Estimates for ideal, clean interfaces

Within ML-r2SCAN+rVV10, Pnma TiB(101) on R-3m Ba2PCl(01-12) (remark: this method failed a lab check: work of separation) is found to have an interfacial work of separation of 1.86 J m-2.

Within ML-r2SCAN+rVV10, Pnma PtSi(011)/Pnnm RuSb2(010) (remark: this method failed a lab check: work of separation) is found to have an interfacial work of separation of 1.91 J m-2.

Within ML-r2SCAN+rVV10, R3m CsGeI3(11-20)/P31c Ge3N4(10-10) is found to have an interfacial work of separation of 0.65 J m-2.

P-6m2 WC(10-11)/Fm-3m Li2Se(111) was studied in ML-r2SCAN+rVV10 (remark: this method failed a lab check: work of separation), where its interfacial work of separation equals 1.34 J m-2.

P63mc MgTe(11-20) on Cmc21 Rb2S3(010) was studied in ML-r2SCAN+rVV10, where its interfacial work of separation equals 0.46 J m-2.

Fm-3m CoSi2(111)/Pm-3n Nb3Au(111) was studied in ML-r2SCAN+rVV10, where its interfacial work of separation equals 4.15 J m-2.

Within ML-r2SCAN+rVV10, I4/mcm Pt3Ge(211) on P6/mmm SrPd5(0001) is found to have an interfacial work of separation of 3.3 J m-2.

P63/mmc TaS2(0001)/Pmmn Ag3Sn(100) was studied in ML-r2SCAN+rVV10, where its interfacial work of separation equals 0.96 J m-2.